{"compound": "La2LuGaO6", "space_group": "Pmm2", "system": "Lu on La's site", "method": "ML-DD-RSH-CAM", "remark": "further charges may be stable", "transition level above valence band (0/-1) [eV]": 5.99}